Machine-learning estimates, not calculations

compound & theory & work of separation [J/m^2] \\
\hline
Nb(111)/HfC(100) interface & ML-predicted r²SCAN+rVV10 & 3.4 \\
Al(110)/Ca(111) interface & ML-predicted r²SCAN+rVV10 & 1.7 \\